Approximate values: calculated results with some random noise added.

According to approximate r2SCAN with hybrid band edges, the valence-band offset ΔEv (barrier for holes) for a-In0.5Ta0.5O1.71N0.19 in contact with 4H-SiC (remark: a learned potential made the glass) equals 1.54 eV.
As for a MgCl2/SnS2 van der Waals heterostructure (remark: this method failed a lab check: barrier for holes), the valence band discontinuity ΔEv (positive if higher in the bottom layer) with approximate r2SCAN+rVV10 with HSE06 band edges comes out at about 1.40 eV.
Note that the approximate HSE06+SOC ΔΦBn for selenium incorporated in the film on the Si site surrounded by 5 Ti and 3 Si atoms (site 14) in wide sample 5 of silicon contacted with amorphous Ti0.50Si0.50 is 0.03 eV.
If approximate r2SCAN+rVV10 with HSE06 band edges is used for cubic CoSi2(111) on top of cubic Si(111) (remark: this method failed a lab check: a barrier's change between two metals on one substrate), the resulting barrier height ΦBp is about 0.2 eV.
The approximate r2SCAN meta-GGA value of the activation energy of diffusion for migration of the Ru_Pt–V_Pt pair in Pt (platinum) (remark: The final single points moved r2SCAN's barrier by -0.27 eV, so it depends on the k-points, or on which electronic state a run finds) is about 2.03 eV.
In approximate PBE0, the Eb for (F_i-H_i)^+1 from F_i^0 + H_i^+1 (isolated defects minus complex) associated with a H–F defect pair (H_i–F_i) in baddeleyite (zirconia) (remark: F_i–H_i can rearrange into a lower defect; the host may rearrange around F_i(0); F_i can rearrange into a lower defect) is about 0.4 eV.
Approximate r2SCAN meta-GGA predicts the energy change on moving the impurity from the main interface site to a substitutional site in the second atomic layer of Si for GaP on Si(001) with In incorporated on Si sites at the interface (1.69×10¹⁴ per cm²) to be about 0.77 eV.
Note that the approximate r2SCAN meta-GGA dopant segregation energy (interface minus Si bulk) for H as an interstitial at the interface of Si0.75Ge0.25 on Si(110) (1.19×10¹⁴ per cm²) (remark: the alloy is an ordered stand-in) is 0.04 eV.
Using approximate r2SCAN (VASP, unrelaxed, k points: 4), we find that the impurity segregation energy from the bulk for the Al-on-Si substitution with 6 Ti and 3 Si neighbours in the film of the a-Ti0.50Si0.50-on-Si contact (site 5, sample 2) is -0.6 eV.
Note that the approximate r2SCAN+rVV10 with HSE06 band edges conduction band discontinuity ΔEc (positive if higher in the top layer) for a SnSe2/antimonene van der Waals heterostructure (remark: unreliable, as it has next to no gap) is about -1.37 eV.
The approximate HSE06+SOC valence band discontinuity ΔEv (positive if higher in the first layer) for InAs/In0.4375Ga0.5625As0.0625P0.4375Sb0.5 on InAs(001) is -0.11 eV.
The approximate HSE06+SOC impurity segregation energy from the bulk for B_Si at the a-Ti0.50Si0.50/Si contact (sample 13, plane 1, site 1, neighbours: 2 Ti, 3 Si) is -0.3 eV.
In approximate r2SCAN meta-GGA, the (+2/+3) defect level above the top of the valence band associated with C on Al's site next to Mg on Al's site in alpha-Al2O3 (R-3c) is about -0.4 eV.
Approximate HSE06+SOC | a HgxZn1−xS (x = 0.25)/CdS heterostructure, coherently strained to (001)-oriented GaAs | valence band discontinuity ΔEv (positive if higher in the first layer) | 0.3 eV
